These calculated values have been blurred a little, so none is exact.

The (-/0) level relative to the valence band maximum that approximate DFT-HSE06 assigns to a pair made of a Sc substitutional on Hf and a Zr substitutional on Hf in monoclinic HfO2 (#14) is about 0.37 eV.
We consider a pair made of a Ti substitutional on Hf and a vacancy on the O sublattice in ferroelectric orthorhombic HfO2, for which the approximate PBE0 (2-/-) level relative to the valence band maximum is 5.9 eV.
The (2-/0) level relative to the valence band maximum that approximate DFT-r2SCAN assigns to a pair made of a N substitutional on O and a Li interstitial in baddeleyite-type HfO2 (remark: some electrons of N_O–Li_i(-2) may be the host's own) is about 4.64 eV.
Evaluating the (-/0) level relative to the valence band maximum for a pair made of a Be substitutional on B and a N-on-B antisite defect in h-BN with approximate DFT-HSE06 gives about 3.4 eV.
When F vacancy in CaF2 (Fm-3m) is treated with approximate PBE0, the (-/0) level relative to the valence band maximum is about 8.8 eV.
The approximate DFT-r2SCAN functional places the (0/+) level relative to the valence band maximum for a pair made of an As-on-B antisite defect and a Be substitutional on B in cubic BAs (#216) at about -0.11 eV.
We report the approximate DFT-HSE06 (0/+) level relative to the valence band maximum for O vacancy in bixbyite In2O3 (Ia-3) (remark: at or just beyond a band edge in HSE06) as about 3.16 eV.
Our approximate PBE0 estimate of the (0/+) level relative to the valence band maximum for a pair made of an O substitutional on N and a vacancy on the Si sublattice in β-Si3N4 (remark: the host may rearrange around O_N–v_Si(+1); the host may rearrange around O_N–v_Si(0); O_N–v_Si can rearrange into a lower defect) is about 0.6 eV.
Estimated (4+/5+) level relative to the valence band maximum for La on Zr's site next to N on O's site in ZrSiO4 (I41/amd) (remark: La_Zr–N_O(+5) may not be converged; La_Zr–N_O(+4) may not be converged; the host may rearrange around La_Zr–N_O(+4); the host may rearrange around La_Zr–N_O(+5)) (approximate DFT-HSE06): 1.02 eV.
Result for N on O's site next to a vacancy of O in cubic Y2O3 (Ia-3), approximate DFT-r2SCAN level, (2-/-) level relative to the valence band maximum: about 4.97 eV.
This section concerns Ga on Sn's site in α-SnO (P4/nmm), whose (0/+) level relative to the valence band maximum in approximate DFT-HSE06 is 0.2 eV.
The (-/0) level relative to the valence band maximum that approximate PBE0 assigns to a pair made of a Hf substitutional on Al and a Li substitutional on Al in wurtzite AlN is about 1.88 eV.
